Estimates, from a fitted model

Columns: ML-estimated band gap [eV]; ML-estimated atomic volume Ω [Å³]
SnCo0.6Ni0.4O3 = 2.4 11.2
Fe0.2Pb2.8P2S8 = 1.8 24
TiNdLi2BrO4 = 3.9 13.9
Sr3In2P4O16 (space group P21/c, #14) = 4.3 13.0
SnTeOs = 0.32 22
nickel manganese oxide Ni2MnO4 = 1.9 9.9
BiO3Tb (space group Pnma, #62) = 2.7 15.2
LuOI0.98Cl0.02 = 4.5 23
copper silver oxide CuAgO4 = 1.0 11.8
Li2Gd2Sb2Se9 = 1.1 25
Bi6ZrBa10H6O18 = 2.2 18.7
Sr3Se3Br0.01Cl0.99O8 = 4.4 16.6
indium gallium gold sulfide InGa0.5Au0.5S3 = 2.0 23
potassium rubidium iron selenide K0.784Rb0.016Fe1.6Se2 = 0.59 24
BaNaAgGeSe4 = 1.9 27
lanthanum bismuth iodide LaBiI6 = 2.0 44